Predictions of a model fitted to DFT for real and hypothetical materials (not simulated directly).

[ML-r²SCAN+rVV10] Ti5Al2C3(0001) [R-3m]/Gd3Ga5O12(110) [Ia-3d] interface (remark: this method failed a lab check): interfacial work of separation = 3.46 J m-2
[ML-r²SCAN+rVV10] ScAlN2(110) [Pmc21] [wurtzite (10-10)]/Cu2CdGeS4(110) [Pmn21] interface (remark: this method failed a lab check): interfacial work of separation = 1.03 J m-2
[ML-r²SCAN+rVV10] F-43m CdS(111)A on Cmcm Ta3N5(001) (remark: this method failed a lab check): interfacial work of separation = 1.17 J m-2
[ML-r²SCAN+rVV10] FeNi3(100) [Pm-3m]/BaZnOS(010) [Cmcm] interface (remark: this method failed a lab check): interfacial work of separation = 1.41 J m-2
[ML-r²SCAN+rVV10] Pm-3m KZnF3(110) on Pm-3m BaSnO3(110) (remark: this method failed a lab check): interfacial work of separation = 2.41 J m-2
[ML-r²SCAN+rVV10] Zr5Si3(10-10) [P63/mcm]/Sr3SnO(111) [Pm-3m] interface (remark: this method failed a lab check): interfacial work of separation = 2.22 J m-2
[ML-r²SCAN+rVV10] ThN(100) [Fm-3m]/YBO3(100) [Cmcm] interface (remark: this method failed a lab check): interfacial work of separation = 1.40 J m-2
[ML-r²SCAN+rVV10] Ta2C(0001) [P-3m1]/Sr2NI(0001) [R-3m] interface (remark: this method failed a lab check): interfacial work of separation = 0.79 J m-2
[ML-r²SCAN+rVV10] BaSnO3(100) [Pm-3m]/NaYS2(0001) [R-3m] interface, fit 2 (remark: this method failed a lab check): interfacial work of separation = 0.98 J m-2
[ML-r²SCAN+rVV10] C2/c Nb2O5(100) on I41/amd YSi2(001) (remark: this method failed a lab check): interfacial work of separation = 1.29 J m-2
[ML-r²SCAN+rVV10] NaMgF3(001) [Pnma]/Y6WO12(11-20) [R-3] interface, fit 4 (remark: this method failed a lab check): interfacial work of separation = 0.93 J m-2
[ML-r²SCAN+rVV10] Fd-3m YPt2(100) on P-4m2 AlInP2(100) [zincblende (110)] (remark: this method failed a lab check): interfacial work of separation = 2.17 J m-2
[ML-r²SCAN+rVV10] Ta2GaC(0001) [P63/mmc]/CdSe(10-10) [P63mc] interface (remark: this method failed a lab check): interfacial work of separation = 2.32 J m-2
[ML-r²SCAN+rVV10] AcH2(110) [Fm-3m]/BaSrTi2O6(110) [I4mm] [perovskite (100)] interface (remark: this method failed a lab check): interfacial work of separation = 2.27 J m-2
[ML-r²SCAN+rVV10] Fm-3m NdN(100) on F-43m GaP(110) (remark: this method failed a lab check): interfacial work of separation = 0.82 J m-2
[ML-r²SCAN+rVV10] CoSn(10-10) [P6/mmm]/Bi2O2Se(112) [I4/mmm] interface (remark: this method failed a lab check): interfacial work of separation = 1.49 J m-2
[ML-r²SCAN+rVV10] LaTaO4(001) [P21/c]/SrAu2O4(112) [I41/a] interface (remark: this method failed a lab check): interfacial work of separation = 1.86 J m-2
[ML-r²SCAN+rVV10] CdP2(110) [Pna21]/AlAs(110) [F-43m] interface (remark: this method failed a lab check): interfacial work of separation = 0.94 J m-2
[ML-r²SCAN+rVV10] Pmn21 Cu2ZnSiS4(010) on R-3m Cs2O(0001) (remark: this method failed a lab check): interfacial work of separation = 0.31 J m-2
[ML-r²SCAN+rVV10] Fm-3m TaC(100) on Fd-3m Ca2Nb2O7(110), fit 2 (remark: this method failed a lab check): interfacial work of separation = 0.87 J m-2
[ML-r²SCAN+rVV10] ZrN(100) [Fm-3m]/BaTiO3(100) [P4mm] interface, fit 2 (remark: this method failed a lab check): interfacial work of separation = 2.10 J m-2
[ML-r²SCAN+rVV10] DyH2(111) [Fm-3m]/CaZn2As2(0001) [P-3m1] interface (remark: this method failed a lab check): interfacial work of separation = 1.19 J m-2
[ML-r²SCAN+rVV10] BiS2(10-1) [C2/m]/LaAlO3(100) [Pm-3m] interface (remark: this method failed a lab check): interfacial work of separation = 1.25 J m-2
[ML-r²SCAN+rVV10] SrZrO3(101) [Pnma]/BaAu2P4(001) [Fddd] interface (remark: this method failed a lab check): interfacial work of separation = 1.16 J m-2
[ML-r²SCAN+rVV10] Ru2B3(10-11) [P63/mmc]/RhSi(110) [P213] interface (remark: this method failed a lab check): interfacial work of separation = 3.47 J m-2
[ML-r²SCAN+rVV10] Fm-3m Mg2Ge(110) on Ia-3 Dy2O3(110) (remark: this method failed a lab check): interfacial work of separation = 1.18 J m-2
[ML-r²SCAN+rVV10] R3c LiTaO3(11-20) on Fm-3m HoTe(100) (remark: this method failed a lab check): interfacial work of separation = 1.38 J m-2
[ML-r²SCAN+rVV10] YSi(010) [Cmcm]/InSb(110) [F-43m] interface (remark: this method failed a lab check): interfacial work of separation = 1.23 J m-2
[ML-r²SCAN+rVV10] TiSi2(021) [Cmcm]/Au(110) [Fm-3m] interface, fit 2 (remark: this method failed a lab check): interfacial work of separation = 2.63 J m-2
[ML-r²SCAN+rVV10] Ca(100) [Fm-3m]/Rh2S3(010) [Pbcn] interface (remark: this method failed a lab check): interfacial work of separation = 3.18 J m-2
[ML-r²SCAN+rVV10] Ba3W2O9(11-23) [R-3c]/PbSb2O6(10-12) [P-31m] interface (remark: this method failed a lab check): interfacial work of separation = 1.00 J m-2
[ML-r²SCAN+rVV10] Nb6C5(021) [C2/m]/Mo2C(010) [Pbcn] interface (remark: this method failed a lab check): interfacial work of separation = 4.57 J m-2